crystalline OsRu–amorphous Al₂O₃ interface / ML-r2SCAN (remark: a learned potential made the glass) / unrelaxed work of separation: 1.39 J/m²
crystalline HfWN₂–amorphous Al₂O₃ interface, interfacial oxygen 7 nm⁻² / ML-r2SCAN (remark: a learned potential made the glass) / unrelaxed work of separation: 3.92 J/m²
crystalline AlYC₂–amorphous HfO₂ interface, interfacial oxygen 7 nm⁻² / ML-r2SCAN (remark: a learned potential made the glass) / unrelaxed work of separation: 2.95 J/m²
crystalline PdNiN2 on amorphous Al2O3 with 7 O/nm² between them / ML-r2SCAN (remark: a learned potential made the glass) / unrelaxed work of separation: 2.12 J/m²
crystalline WMg–amorphous HfSiO₄ interface, interfacial oxygen 7 nm⁻² / ML-r2SCAN (remark: a learned potential made the glass) / unrelaxed work of separation: 2.07 J/m²
W₃Os–amorphous SiO₂ interface / ML-r2SCAN (remark: a learned potential made the glass) / unrelaxed work of separation: 1.72 J/m²
largely disordered Al₃Cu–amorphous SiO₂ interface / ML-r2SCAN (remark: a learned potential made the glass) / unrelaxed work of separation: 0.91 J/m²
crystalline Tc–amorphous HfO₂ interface, interfacial oxygen 7 nm⁻² / ML-r2SCAN (remark: a learned potential made the glass) / unrelaxed work of separation: 2.21 J/m²
largely disordered Ru₃Sr–amorphous HfO₂ interface / ML-r2SCAN (remark: a learned potential made the glass) / unrelaxed work of separation: 3.30 J/m²
crystalline Nb₃HfC₄–amorphous HfO₂ interface / ML-r2SCAN (remark: a learned potential made the glass) / unrelaxed work of separation: 1.76 J/m²
crystalline W₃AlN₄–amorphous Al₂O₃ interface, interfacial oxygen 7 nm⁻² / ML-r2SCAN (remark: a learned potential made the glass) / unrelaxed work of separation: 3.77 J/m²
Fe3Ta on amorphous ZrO2 with 4.5 O/nm² between them / ML-r2SCAN (remark: a learned potential made the glass) / unrelaxed work of separation: 3.31 J/m²
AlTa–amorphous HfO₂ interface, interfacial oxygen 2 nm⁻² / ML-r2SCAN (remark: a learned potential made the glass) / unrelaxed work of separation: 2.87 J/m²
crystalline Ta₃Hf–amorphous Al₂O₃ interface / ML-r2SCAN (remark: a learned potential made the glass) / unrelaxed work of separation: 3.49 J/m²
crystalline V₃NbC₄–amorphous Al₂O₃ interface / ML-r2SCAN (remark: a learned potential made the glass) / unrelaxed work of separation: 0.90 J/m²
LaTl–amorphous ZrO₂ interface / ML-r2SCAN (remark: a learned potential made the glass) / unrelaxed work of separation: 3.04 J/m²